Machine-learning estimates for materials that may not exist (not calculations)

[ML-r²SCAN] Ta2SiSbSe2 (P-4m2, No. 115): shear modulus = 60 GPa
[ML-HSE] Ba3TaO4 (Pmn21, No. 31): predicted band gap = 0.00 eV
[ML-r²SCAN with HSE06's shift] amorphous Te88Se9Ge3 (remark: a learned potential made the glass; this method failed a lab check): predicted Tauc gap = 0.51 eV
[ML-r²SCAN] K3BiSe3 (C2/c, No. 15), (110) facet: surface energy = 0.19 J/m²
[ML-r²SCAN] crystalline Hf3WC4/a-ZrO2, with 2 O/nm² at the interface (remark: a learned potential made the glass): unrelaxed work of separation = 4.16 J/m²
[ML-r²SCAN+rVV10 with HSE06 band edges] PbF2(110) [Fm-3m]/SrGd2O4(001) [Pnma] junction (remark: 4f levels left out): valence offset (film less substrate) = -1.06 eV
[ML-r²SCAN with HSE06 band edges] RhTe2 on AlP(001) (remark: this method failed a lab check): electron barrier = 0.85 eV
[ML-r²SCAN] Mn2Zn2CoRu3 (P4/mmm, No. 123): plasma frequency = 3.75 eV
[ML-r²SCAN+rVV10] K2PbSnBr6 (R3, No. 146): mean electron mass = 0.77 electron masses
[ML-r²SCAN] amorphous BaO-TiO2-SiO2-Lu2O3 (molar ratio 44.1:33.8:19.5:2.6) (remark: a learned potential made the glass): static dielectric constant = 13.6
[ML-r²SCAN+rVV10] germanium oxide (Pnma, No. 62), (001) facet: ionization potential = 8.31 eV
[ML-r²SCAN+rVV10] two-layer VOF3 (remark: this method failed a lab check): work of separation = 0.230 J/m²